Formula & Symmetry & Case & Functional & Remark & Result \\
\hline
amorphous germanium-silicon-selenium-sulfur (9 at.% Ge, 30 at.% Si, 53 at.% Se and 8 at.% S) & - & - & ML-r2SCAN & a learned potential made the glass & static dielectric constant 6.82 \\
triclinic RuP$_{3}$ & P$\bar{1}$, #2 & point defect Se$_{P}$, Δμ at the growth limit of lowest defect ΔH$_{f}$ & ML-r2SCAN with HSE06 band edges & further charges may be stable & formation energy with Fermi level in mid gap 0.56 eV \\
(011)-oriented orthorhombic Zn$_{9}$Ga$_{28}$SiAs$_{28}$S$_{11}$ surface & Imm2, #44 & from the bulk band edges & ML-r2SCAN+rVV10 & - & ionization energy 5.27 eV \\
orthorhombic AlCr$_{2}$Ga$_{2}$Ag & Fmm2, #42 & - & ML-r2SCAN & - & bulk modulus 92 GPa \\